Rough figures, taken from calculations and perturbed at random.

The approximate HSE06 donor ionization energy (1+/0) for Ga incorporated on the Zr sublattice (GaZr) in baddeleyite (zirconium oxide) (remark: the host may rearrange around Ga_Zr(+1)) is 4.78 eV.
In the case of a bilayer with PtO2 on top of HfNCl, the electron barrier from the bottom layer into the top layer from approximate r2SCAN+rVV10 with HSE06 band edges is about -0.86 eV.
Question: For interfacial As-site Te in the Al0.5Ga0.5As/GaAs(001) heterostructure (1.56×10¹⁴ per cm²), what is the interface segregation energy with respect to a bulk-like site in Al0.5Ga0.5As in approximate r2SCAN? Answer: 0.0 eV.
Using approximate r2SCAN, we find that the metastable (1−/2−) level relative to the valence band maximum for the Mg-Mg pair (MgIn–MgIn) in bixbyite indium sesquioxide is about 0.5 eV.
For a system consisting of Sr on Hf's site next to Zr on Hf's site in HfO2 (Pca21), the approximate r2SCAN metastable acceptor ionization energy (0/1−) is about 0.20 eV.
With the approximate r2SCAN+rVV10 with HSE06 band edges functional, the electron barrier from the bottom layer into the top layer for a bilayer with MoSeTe on top of ZrS2 (remark: unreliable, as it has next to no gap) works out to about 0.93 eV.
Here the hole barrier from the bottom layer into the top layer for a bilayer with CF on top of BiTeBr (remark: this method failed a lab check: barrier for holes) is given by approximate r2SCAN+rVV10 with HSE06 band edges as about 2.50 eV.
In this work, the pair binding energy for neutral defects (positive = bound) for In on Ga's site next to a vacancy of N in wurtzite GaN (P63mc) at the approximate HSE06 level is 1.3 eV.
Note on the Zr-Zr pair (ZrIn–ZrIn) in cubic indium sesquioxide: pair binding energy for neutral defects (positive = bound) with approximate HSE06 is about -0.10 eV.
When the vacancy-Ge pair (VO–GeAl) in corundum (aluminium oxide) (remark: Ge_Al–v_O(-3) can rearrange into a lower defect; Ge_Al–v_O can rearrange into a lower defect) is treated with approximate HSE06, the (2−/3−) level relative to the valence band maximum is 7.1 eV.
When the S-Fe pair (SO–FeGa) in β-gallia (#12) is treated with approximate PBE0, the pair binding energy for Fe(Ga)^{0} + S(O)^{2+} -> (Fe(Ga)-S(O))^{2+} (positive = bound) is 0.6 eV.
In this work, the pair binding energy for N(O)^{4+} + H(i)^{1+} -> (N(O)-H(i))^{5+} (positive = bound) for the H-N pair (H(i)–N(O)) in C-type yttrium(III) oxide (remark: the host may rearrange around N_O–H_i(+5); N_O–H_i(+5) may not be converged) at the approximate HSE06 level is -0.8 eV.
We consider a bilayer with MoxW1−xTe2 (x = 0.25) on top of BiOBr (remark: unreliable, as it has next to no gap; this method failed a lab check: barrier for holes), for which the approximate r2SCAN+rVV10 with HSE06 band edges hole barrier from the bottom layer into the top layer is -2.89 eV.
With approximate r2SCAN+rVV10, the work of interfacial separation for a film of hexagonal Zr2InN(0001) on hexagonal CdSe(0001)A (remark: this method failed a lab check: work of separation) is 2.83 J m-2.
With the approximate r2SCAN+rVV10 with HSE06 band edges functional, the electron barrier from the substrate into the film for orthorhombic BaSiO3(001) on cubic GaP(100) works out to about 0.8 eV.
With exchange and correlation described by approximate HSE06, the pair binding energy for neutral defects (positive = bound) for Al on Ga's site next to Al on Ga's site in wurtzite GaN (P63mc) is about 0.5 eV.
According to approximate PBE0, the acceptor ionization energy (0/1−) for Zn on Al's site next to Zr on Al's site in α-Al2O3 (R-3c) equals about 6.83 eV.
With the approximate r2SCAN functional, the GB segregation energy at the energetically preferred site for the Cu host with Zn solute at T = 650 K works out to -0.01 eV.
